Learned estimates of DFT results for real and hypothetical materials

According to ML-r²SCAN, the a-SiO2/Cd3Si interface (remark: a learned potential made the glass) has a unrelaxed work of separation of 0.21 J/m².
According to ML-r²SCAN, the a-ZrO2/NiSc interface (remark: a learned potential made the glass) has a unrelaxed work of separation of 3.89 J/m².
At the ML-r²SCAN level, the a-SiO2/crystalline WZrN2 interface (remark: a learned potential made the glass) shows a unrelaxed work of separation of 0.83 J/m².
At the ML-r²SCAN level, the a-HfO2/Au3Ir interface (remark: a learned potential made the glass) shows a unrelaxed work of separation of 0.73 J/m².
At the ML-r²SCAN level, the a-HfO2/crystalline V3AlN4 interface (remark: a learned potential made the glass) shows a unrelaxed work of separation of 1.98 J/m².
At the ML-r²SCAN level, the a-HfO2/Zn3V interface (remark: a learned potential made the glass) shows a unrelaxed work of separation of 1.12 J/m².
At the ML-r²SCAN level, the a-ZrO2/crystalline Lu interface, with 4.5 interfacial O atoms per nm² (remark: a learned potential made the glass) shows a unrelaxed work of separation of 5.40 J/m².
According to ML-r²SCAN, the a-Al2O3/Ir3Pt interface, with 7 interfacial O atoms per nm² (remark: a learned potential made the glass) has a unrelaxed work of separation of 1.47 J/m².
According to ML-r²SCAN, crystalline Zr3Nb on amorphous HfO2 (remark: a learned potential made the glass) has a unrelaxed work of separation of 3.83 J/m².
At the ML-r²SCAN level, Pt3Ir on amorphous SiO2 (remark: a learned potential made the glass) shows a unrelaxed work of separation of 0.41 J/m².
At the ML-r²SCAN level, the a-HfO2/LuPt interface (remark: a learned potential made the glass) shows a unrelaxed work of separation of 2.96 J/m².
According to ML-r²SCAN, the a-HfSiO4/AuGa interface (remark: a learned potential made the glass) has a unrelaxed work of separation of 0.45 J/m².
According to ML-r²SCAN, LuSn on amorphous SiO2 (remark: a learned potential made the glass) has a unrelaxed work of separation of 1.26 J/m².
According to ML-r²SCAN, Os3Nb on amorphous SiO2 (remark: a learned potential made the glass) has a unrelaxed work of separation of 1.43 J/m².
At the ML-r²SCAN level, the a-HfO2/crystalline ZrAlN2 interface (remark: a learned potential made the glass) shows a unrelaxed work of separation of 2.99 J/m².
At the ML-r²SCAN level, the a-ZrO2/crystalline MoTiC2 interface, with 7 interfacial O atoms per nm² (remark: a learned potential made the glass) shows a unrelaxed work of separation of 3.18 J/m².
At the ML-r²SCAN level, the a-Al2O3/crystalline Pd interface (remark: a learned potential made the glass) shows a unrelaxed work of separation of 0.98 J/m².
According to ML-r²SCAN, InPt on amorphous HfO2 (remark: a learned potential made the glass) has a unrelaxed work of separation of 0.90 J/m².
At the ML-r²SCAN level, the a-ZrO2/crystalline Hf3MoN4 interface, with 2 interfacial O atoms per nm² (remark: a learned potential made the glass) shows a unrelaxed work of separation of 4.79 J/m².
According to ML-r²SCAN, the a-SiO2/AlPd interface (remark: a learned potential made the glass) has a unrelaxed work of separation of 0.47 J/m².
At the ML-r²SCAN level, the a-SiO2/Nb3Ru interface (remark: a learned potential made the glass) shows a unrelaxed work of separation of 2.06 J/m².
According to ML-r²SCAN, the a-HfO2/V3Zr interface (remark: a learned potential made the glass) has a unrelaxed work of separation of 3.67 J/m².
At the ML-r²SCAN level, the a-ZrO2/crystalline Y interface (remark: a learned potential made the glass) shows a unrelaxed work of separation of 5.00 J/m².
At the ML-r²SCAN level, the a-HfO2/crystalline Nb3HfN4 interface, with 4.5 interfacial O atoms per nm² (remark: a learned potential made the glass) shows a unrelaxed work of separation of 4.68 J/m².